crystal & symmetry & case & method & remark & result \\
\hline
LiVMnSn intermetallic & F-43m & - & ML-HSE06 & - & predicted VBM–CBM gap 0.00 eV \\
GaAs/Zn$_x$Cd$_{1-x}$S (x = 0.1875) heterojunction on Ge(110) & - & - & ML-HSE06 with spin–orbit coupling & this method failed a lab check & E$_c$(second layer) - E$_c$(first layer) -0.46 eV \\
non-crystalline 75.1TeO$_2$·19ZrO$_2$·5.8La$_2$O$_3$ & - & - & ML-r2SCAN+rVV10 & a learned potential made the glass & Young's modulus 50.8 GPa \\
LuAu$_5$ intermetallic & P6/mmm & - & ML-r2SCAN & - & plasma frequency ω$_p$ 5.78 eV \\
cubic PrMg$_2$(110)/tetragonal ZnSnAs$_2$(110) & - & - & ML-r2SCAN+rVV10 & this method failed a lab check & separation work 2.15 J/m^2 \\
magnesium scandium oxide (MgSc$_4$O$_6$) & P-1 & - & ML-HSE06 & - & predicted VBM–CBM gap 0.24 eV \\
In$_{0.1875}$Al$_{0.8125}$As$_{0.3125}$Sb$_{0.6875}$/Al$_x$Ga$_{1-x}$Sb (x = 0.5) heterojunction on Zn$_{0.375}$Cd$_{0.625}$Se(001) & - & - & ML-HSE06 with spin–orbit coupling & this method failed a lab check & E$_c$(second layer) - E$_c$(first layer) 0.01 eV \\
Y$_3$PS$_2$ & Immm & - & ML-r2SCAN+rVV10 & - & predicted VBM–CBM gap 0.00 eV \\
orthorhombic HfSi$_2$(021)/orthorhombic Ge$_2$ON$_2$(110) & - & - & ML-r2SCAN+rVV10 & this method failed a lab check & separation work 1.92 J/m^2 \\
cubic Cu(110) contact to CaHfO$_3$(001) [Pnma] & - & - & ML-r2SCAN+rVV10 with HSE06 band edges & this method failed a lab check & φ$_{Bn}$ 2.38 eV \\
K$_x$Ag$_{1-x}$SbO$_3$ (x = 0.5)/NaSbO$_3$ heterojunction on LSAT(001) & - & - & an ML model of a dielectric-dependent hybrid with spin–orbit coupling & this method failed a lab check & E$_c$(second layer) - E$_c$(first layer) 1.00 eV \\
cesium copper tin oxide (Cs$_{10}$Cu$_4$Sn$_2$O$_7$) & I-4m2 & - & ML-r2SCAN+rVV10 & - & shear elastic modulus 8.1 GPa \\
scandium zirconium nitride (ScZrN$_2$) & R-3m & (10-14) face & an ML model of the study of adsorption in HSE06 (starting from r2SCAN's structures) & - & E$_{ads}$ of CO (HSE06) -0.60 eV \\
La$_3$CuSiSe$_7$ & P6$_3$ & beryllium replacing silicon & ML-r2SCAN+rVV10 with HSE06 band edges & further charges may be stable & (0/-1) thermodynamic transition level above the valence band edge 0.26 eV \\
Rh$_3$Se$_8$/Ga$_2$AsSb(110) contact & - & - & ML-r2SCAN with HSE06 band edges & this method failed a lab check & φ$_{Bn}$ 0.15 eV \\
Na$_{11}$Sb$_5$O$_{11}$ & Cm & - & ML-r2SCAN+rVV10 & - & formation enthalpy -1.60 eV/atom \\
CaIrSn intermetallic & P4/nmm & interchange of one Ir atom and one Ca atom, charge: 0 & ML-r2SCAN & - & E$_f$ (close antisite pair) 3.87 eV \\
non-crystalline 77.2SiO$_2$·17Al$_2$O$_3$·5.8TiO$_2$ & - & - & ML-HSE06 & a learned potential made the glass & predicted band gap including tail states 4.78 eV \\
monolayer SnSe on Nb(110) & - & - & ML-r2SCAN+rVV10 & - & ideal work of separation (unrelaxed) 4.10 J/m^2 \\
tantalum niobium carbide (Ta$_2$NbC$_3$) & P-3m1 & (0001) face & ML-r2SCAN & - & surface energy 3.49 J/m^2 \\
SrNi(CrO$_4$)$_2$ & P1 & (11-1) face & ML-r2SCAN+U & - & VBM depth below vacuum 7.53 eV \\
trigonal Li3LuP2 & P-3m1 & vacant P site, under the most favorable growth conditions for the defect & ML-r2SCAN with HSE06 band edges & further charges may be stable & ΔH$_f$ (E$_F$ = E$_{VBM}$ + E$_g$/2) 0.15 eV \\
Co(0001)/1L Bi$_2$Te$_3$ contact & - & - & ML-r2SCAN+rVV10 with HSE06 band edges & this method failed a lab check & φ$_{Bn}$ -0.82 eV \\
amorphous Ti0.6Ga0.4O1.31N0.33 on Ge & - & - & ML-r2SCAN with hybrid band edges & a learned potential made the glass; this method failed a lab check & conduction band offset (insulator relative to the semiconductor) 1.11 eV \\